Read every value below as a machine-learned estimate of what the stated method would give, not as a calculation or measurement. Some random noise has been added.

System: Bi at a site normally held by Ge at the interface between W and Ge(111) (remark: an idealized interface); functional: estimated DFT-r2SCAN; segregation energy per atom (most stable interface position minus a position inside the semiconductor): -1.47 eV.
Checked the estimated DFT-r2SCAN dopant segregation energy (positive if the dopant prefers the semiconductor interior to every interface site) for the P_Si substitutional defect sitting between the a-HfO$_{2}$ film and the Si$_{3}$Ge(001) surface (remark: an idealized interface; a learned potential made the glass) and got -1.00 eV.
For Ag at an interstitial site at the plane of contact between Zr$_{5}$Ge$_{3}$ (Mn5Si3 type) and Ge(110) (remark: an idealized interface), estimated DFT-r2SCAN gives the best-site segregation energy (interface minus semiconductor interior) as -1.6 eV.
For reference, the estimated DFT-r2SCAN interfacial dopant segregation energy for Nb$_{3}$Ga$_{2}$ on Si(110) with an interstitial Nb atom at the interface (remark: an idealized interface) is -3.21 eV.
As for Si substituting for Ge at the boundary between Ge(111) and a film of Os (remark: an idealized interface), the segregation energy per atom (most stable interface position minus a position inside the semiconductor) with estimated DFT-r2SCAN comes out at -0.75 eV.
This section concerns the alpha-FeSi$_{2}$/Si(001) interface with the Ga_Si substitutional defect (remark: an idealized interface), whose bulk-to-interface transfer energy (dopant energy at the best interface site minus that in the semiconductor) in estimated DFT-r2SCAN is -1.0 eV.
When an interface between a-Al$_{0.6}$Nd$_{0.4}$O$_{1.5}$ and Si(001) containing the Hf_i defect (remark: an idealized interface; a learned potential made the glass) is treated with estimated DFT-r2SCAN, the interfacial segregation energy (energy at the preferred interface site, taking the semiconductor interior as zero) is about -2.7 eV.
The estimated DFT-r2SCAN result for the segregation energy (negative when the best interface site is more stable than a site inside the semiconductor) of the Ru$_{2}$Si/Ge(111) interface with interstitial Pt (remark: an idealized interface) is -2.5 eV.
For the interfacial segregation energy of interstitial Zr located at the SiGe(001)/IrO$_{2}$ boundary (remark: an idealized interface), estimated DFT-r2SCAN yields about -2.5 eV.
Within the estimated DFT-r2SCAN approximation, the interface segregation energy (lowest-energy interface site minus semiconductor bulk site) for a single Se atom replacing Si at the plane of contact between TiOs and Si(111) (remark: an idealized interface) takes the value about -2.0 eV.
Q: What is the estimated DFT-r2SCAN bulk-to-interface transfer energy (dopant energy at the best interface site minus that in the semiconductor) for the Nb$_{3}$Ge/SiGe(110) heterointerface hosting As at a site normally held by Si (remark: an idealized interface)? A: -1.1 eV.
Evaluating the bulk-to-interface segregation energy for the Li/Ge(001) heterointerface hosting substitutional Zn (remark: an idealized interface) with estimated DFT-r2SCAN gives -1.3 eV.
Method: estimated DFT-r2SCAN; property: interface segregation energy; structure: the Te-on-Si substitution at the buried interface of ZrCr$_{2}$-covered Si(001) (remark: an idealized interface); value: about -1.74 eV.
